Task: estimate the ML-DFT-r2SCAN result for monoclinic Cu₂GaSe₂S (Cc, No. 9).
Answer: bulk modulus 76 GPa

Q: What does ML-r2SCAN with HSE06 band edges give for a film of Pb on diamond(100) (remark: this method failed a lab check)?
A: The electron barrier is 4.45 eV.

Q: What does ML-DD-RSH-CAM give for a magnesium dopant on a lithium site (MgLi) in monoclinic Li₅CoO₄ (P2/c, No. 13) (remark: further charges may be stable)?
A: The transition level above valence band (+1/0) is 3.94 eV.

Task: estimate the ML-r2SCAN with HSE06 band edges result for a film of FeCo₂Si on 4H-SiC(0001) (remark: this method failed a lab check).
Answer: electron barrier 1.37 eV

Q: What does ML-RPBE give for a (0001)-oriented surface of hexagonal Mo₂Si₂C (P6₃/mmc, No. 194)?
A: The adsorption energy of N by RPBE is -0.64 eV.

Q: What does an ML model of the study of adsorption in HSE06 (starting from r2SCAN+rVV10's structures) give for a (110)-oriented surface of tetragonal BaRh₂GeP (I4mm, No. 107)?
A: The adsorption energy of O by HSE06 is -0.32 eV.

Q: What does ML-DFT-r2SCAN give for ThCu5Ag7 (Imm2)?
A: The bulk modulus is 116 GPa.

Q: What does ML-DFT-r2SCAN give for AgTlBaMg2Si2Se8 (P222) (temperature: 300)?
A: The mean lattice thermal conductivity with one isotope of each element at 300 K by the Boltzmann equation in r2SCAN is 0.37 W/(m K).

Task: estimate the ML-r2SCAN+rVV10 result for triclinic K₁₈CaMg₃Tl₆F₃₂ (P-1, No. 2).
Answer: mean electron mass 1.24 electron masses

Q: What does ML-DFT-HSE06 give for a (10-14)-oriented surface of rhombohedral MgSc₂HfS₆ (R3, No. 146) (from the bulk band edges)?
A: The ionization potential is 6.84 eV.

Q: What does ML-r2SCANh give for rhombohedral Pb₂SnTiO₆ (R3m, No. 160) (remark: without LO-TO splitting)?
A: The top optical phonon is 786 cm⁻¹.

Task: estimate the ML-r2SCAN+rVV10 with HSE06 band edges result for Re(0001) on quartz-type SiO₂(0001).
Answer: electron barrier 2.68 eV